Machine-learning estimates, not calculations

Compound; Theory; Remark; Result
Fm-3m Fe3Si(111) on P63/mmc MnSb(10-11); ML-r2SCAN+rVV10; -; separation work 3.15 J/m^2
hexagonal TaB₂(0001) on top of tetragonal La₂O₂Te(103); ML-r2SCAN+rVV10; this method failed a lab check: work of separation; separation work 1.71 J/m^2
tetragonal TaMoN(001) on top of rhombohedral Ga₃PO₇(112̄0); ML-r2SCAN+rVV10; this method failed a lab check: work of separation; separation work 2.18 J/m^2
tetragonal Ta₅Ge₃(110) on top of rhombohedral MgPdF₆(011̄2); ML-r2SCAN+rVV10; this method failed a lab check: work of separation; separation work 4.81 J/m^2
Ag(001)/Sc-terminated ScB₂(0001); ML-r2SCAN+rVV10; this method has passed no lab check, and failed one on pairs that react; ideal work of separation (W_sep) 2.84 J/m^2
cubic BeSe(110) on top of chalcopyrite AgGaTe₂(110); ML-r2SCAN+rVV10; -; separation work 0.21 J/m^2
hexagonal CdSe(112̄0) on top of rhombohedral AgScO₂(011̄2); ML-r2SCAN+rVV10; -; separation work 0.49 J/m^2
tetragonal W₅Si₃(101) on top of monoclinic Pd₇Se₂(100); ML-r2SCAN+rVV10; -; separation work 3.76 J/m^2
R-3m NaYS2(0001) on P-3m1 Pd3P2S8(0001); ML-r2SCAN+rVV10; -; separation work 0.27 J/m^2
I4/mcm Ta5Si3(110) on F-43m ZrCoBi(110); ML-r2SCAN+rVV10; this method failed a lab check: work of separation; separation work 3.11 J/m^2
L12 NbIr₃(100) on top of cubic Laves phase YPt₂(110); ML-r2SCAN+rVV10; -; separation work 4.16 J/m^2
hexagonal Ru₂B₃(101̄0) on top of hexagonal Hf₂S(0001); ML-r2SCAN+rVV10; -; separation work 5.45 J/m^2